These calculated values have been blurred a little, so none is exact

[approximate HSE06] Hf0.5Zr0.5O2 in hafnia's polar orthorhombic form, with Hf and Zr in alternate (001) planes, single Sr atom replacing Hf and the W_Hf substitutional defect on neighbouring sites (remark: the host may rearrange around Sr_Hf–W_Hf(+3); the host may rearrange around Sr_Hf–W_Hf(+2)): thermodynamic +3/+2 level above the valence band = 0.49 eV
[approximate HSE06] wurtzite GaN (space group P63mc), extra, interstitial F atom (remark: F_i can rearrange into a lower defect): ε(+1/-1) above the valence band maximum = 0.81 eV
[approximate HSE06] monoclinic HfO2 (space group P21/c), interstitial O next to interstitial O (remark: O_i–O_i(0) is lower with its parts further apart): +1/0 ionization level above the VBM = 1.35 eV
[approximate HSE06] silicon, nearest-neighbor pair of a vacancy on the silicon site and zinc at a silicon site: defect-pair binding energy for Zn_Si(0) + v_Si(0) → Zn_Si–v_Si(0) = 2.19 eV
[approximate HSE06] 4H-SiC (space group P63mc), B substituting for Si immediately neighbouring P at a site normally held by Si: binding energy in the neutral charge state = 3.25 eV